Approximate values from a learned model (not calculations).

crystal & symmetry & method & sunlight absorbed by an opaque piece [%] \\
\hline
BeTi₂LiGe₂ & P31m & ML-DFT-r2SCAN & 51.5 \\